These calculated values have been blurred a little, so none is exact

1. α-aluminum oxide, C–Zn complex (C_Al–Zn_Al): approximate HSE06 association energy (C_Al^0 + Zn_Al^-1 -> (C_Al–Zn_Al)^-1, > 0 is attractive) 0.67 eV
2. zinc-blende gallium(III) phosphide, N–Si complex (N_P–Si_Ga): approximate HSE06 association energy (N_P^0 + Si_Ga^+1 + e⁻ -> (N_P–Si_Ga)^0, > 0 is attractive) 0.06 eV